These calculated values have been blurred a little, so none is exact

approximate HSE06 gives the Mo_In substitutional defect with a vacancy left by a missing In atom as its nearest neighbour in bixbyite In2O3 (remark: the host may rearrange around Mo_In–v_In(+3)) a binding energy (positive if they attract) (Mo_In(+3) + v_In(0) → Mo_In–v_In(+3)) of 1.66 eV.
approximate HSE06 gives Zr on the Hf sublattice next to La occupying one Hf site in monoclinic HfO2 (remark: the host may rearrange around La_Hf(+2)) a pair binding energy at total charge +2 of -0.06 eV.
approximate HSE06 gives the C_O-Y_Zr pair in Hf0.5Zr0.5O2 in hafnia's polar orthorhombic form, with Hf and Zr in alternate (001) planes (remark: the host may rearrange around C_O(+4)) a binding energy (positive if they attract) (Fermi level at mid-gap) of 0.51 eV.